Estimates from a network trained on simulations for materials that may not exist.

crystal, theory, remark, effective work function [eV]
Al3Ir on amorphous HfSiO4 with 2 O/nm² between them, ML-DFT-r2SCAN, a learned potential made the glass; this method failed a lab check, 4.04
InSi3 on amorphous HfSiO4, ML-DFT-r2SCAN, a learned potential made the glass; this method failed a lab check, 4.20